Machine-learning estimates, not calculations

When Cl on C's site next to interstitial H in C (Fd-3m) is calculated with ML-HSE06 (remark: shallow levels aren't counted), the trap level E$_{t}$ − E$_{v}$ (1+/0) is 3.37 eV.
When a boron–magnesium defect pair ($\mathrm{B_{Si}}$–$\mathrm{Mg_{Si}}$) in orthorhombic disilicon dinitride oxide (Cmc2$_{1}$) is calculated with ML-estimated HSE06, the association energy (> 0 is attractive) for neutral defects is 1.44 eV.
We ran ML-HSE06 on an antimony–copper defect pair ($\mathrm{Sb_{Ga}}$–$\mathrm{Cu_{i}}$) in gallium nitride and found that its association energy (> 0 is attractive) for $\mathrm{Sb_{Ga}}$ (q = +2) + $\mathrm{Cu_{i}}$ (q = +1) ⇌ ($\mathrm{Sb_{Ga}}$–$\mathrm{Cu_{i}}$) (q = +3) is -0.88 eV.
We ran ML-estimated HSE06 on a tellurium–iron defect pair ($\mathrm{Te_{Si}}$–$\mathrm{Fe_{i}}$) in silicon (remark: shallow levels aren't counted) and found that its trap depth E$_{c}$ − E$_{t}$ (2+/1+) is 0.58 eV.
We ran estimated HSE06 on a silicon–sodium defect pair ($\mathrm{Si_{Sn}}$–$\mathrm{Na_{i}}$) in alpha-tin monoxide (P4/nmm) and found that its association energy (> 0 is attractive) for $\mathrm{Si_{Sn}}$ (q = 0) + $\mathrm{Na_{i}}$ (q = +1) ⇌ ($\mathrm{Si_{Sn}}$–$\mathrm{Na_{i}}$) (q = +1) is 0.2 eV.
We ran surrogate HSE06 on Ga on Ge's site next to Mg on Ge's site in diamond-cubic Ge (Fd-3m) (remark: shallow levels aren't counted) and found that its trap level E$_{t}$ − E$_{v}$ (1−/2−) is 0.27 eV.
We ran ML-estimated HSE06 on a substitutional nitrogen impurity at the oxygen site paired with a vanadium interstitial defect in bixbyite indium(III) oxide (remark: shallow levels aren't counted) and found that its trap level E$_{t}$ − E$_{v}$ (5+/4+) is 0.41 eV.
We ran ML-estimated HSE06 on a zirconium–zirconium defect pair ($\mathrm{Zr_{Ga}}$–$\mathrm{Zr_{Ga}}$) in gallium arsenide (remark: shallow levels aren't counted) and found that its trap level E$_{t}$ − E$_{v}$ (1+/0) is 1.3 eV.